ML-r²SCAN+rVV10 predicts that Ti3In in P63/mcm has an E_coh of 4.49 eV per atom.
ML-r2SCAN predicts that SrNiRuGa2 in I-4m2 has an E_coh of 4.08 eV per atom.
ML-r²SCAN+rVV10 gives monoclinic NaSrIn2Br5 in C2/c, monoclinic an E_coh of 3.27 eV per atom.
ML-r²SCAN+rVV10 predicts that trigonal ZrSn2Se6 in P-3m1, trigonal has an E_coh of 4.03 eV per atom.
ML-r2SCAN predicts that tetragonal Ta42Ti9NbIn7 in I4/mmm, tetragonal has an E_coh of 6.77 eV per atom.
ML-r2SCAN predicts that cubic RbSn4Ag3F12 in Im-3, cubic has an E_coh of 3.73 eV per atom.
ML-r2SCAN gives cubic Ru2NiSe5 in Fm-3m, cubic an E_coh of 4.04 eV per atom.
ML-r2SCAN gives tetragonal Fe3Ag4Ru9C2 in P-42m, tetragonal an E_coh of 5.18 eV per atom.